This document contains no calculations or measurements, only machine-learned estimates of what each named method would give. Some random noise has been added.

Property: defect-pair binding energy (all species neutral, positive for attraction); system: the Zn vacancy in the first coordination shell of Hf on the Zn sublattice in zinc-blende ZnTe; ML-HSE06 value: 2.3 eV.
The entry for a complex of the In monovacancy and the Fe-on-In substitution at nearest-neighbour separation in InGaZnO4 (P2/m) (remark: all defects neutral) records the ML-HSE06 pair binding energy as about 1.3 eV.
Based on ML-HSE06, the complex binding energy (sum of the two neutral formation energies minus that of the neutral pair) for one vanadium atom in an interstitial position directly beside substitutional Sb on the O site in hexagonal La2O3 is estimated at 3.8 eV.
With ML-HSE06, the defect-pair binding energy (all species neutral, positive for attraction) for the Si_Al substitutional defect adjacent to a single As atom replacing N in AlN is 0.9 eV.
The neutral-pair binding energy obtained with ML-HSE06 for the 1NN complex of an interstitial Cl atom with the Cl_O substitutional defect in SnO2 is about 1.4 eV.
ML-HSE06 | one Mo atom in place of a host In atom paired with Na substituting for Ga at nearest-neighbour distance in In0.5Ga0.5As, with In and Ga in alternate (001) planes (the real alloy is mostly random) | binding energy (energy released when two neutral defects form a neutral pair) | 1.2 eV
The binding energy (energy released when two neutral defects form a neutral pair) that ML-HSE06 assigns to the nearest-neighbour pair of an adsorbed S atom and a single vanadium adatom in monolayer MoTe2 is 1.5 eV.
According to ML-HSE06, the pair binding strength (energy by which the neutral pair lies below its separate neutral constituents) for one Ba atom in place of a host La atom and a single vanadium interstitial on neighbouring sites in La2O3 equals about 4.2 eV.
The ML-HSE06 value of the pairwise binding energy for interstitial Cr next to Se at a site normally held by S in zinc-blende ZnS (remark: all defects neutral) is 0.83 eV.
If you need the binding energy (energy released when two neutral defects form a neutral pair) for a defect pair in Si2N2O with interstitial B next to Y on the N sublattice, ML-HSE06 gives 7.4 eV.
If ML-HSE06 is used for a complex of the Re-on-Cu substitution and the Na_i defect at nearest-neighbour separation in Cu2O (Pn-3m), the resulting pair dissociation energy (energy needed to split the neutral pair into isolated neutral defects) is 1.1 eV.
According to ML-HSE06, the pair stabilization energy (energy saved by combining two neutral defects into a neutral complex) for Au at an interstitial site and Zr at a site normally held by B on neighbouring sites in BN (F-43m) equals about 4.15 eV.
